Surrogate-model predictions

ML-predicted r2SCAN+rVV10 predicts that YPt<sub>3</sub> (110)/Co<sub>2</sub>Si (001) has a work of separation of 4.06 J/m².